Machine-learning estimates for real and hypothetical materials.

orthorhombic In2MnF8 (Pnma, orthorhombic)
functional: ML-HSE06
estimated least direct gap: 3.1 eV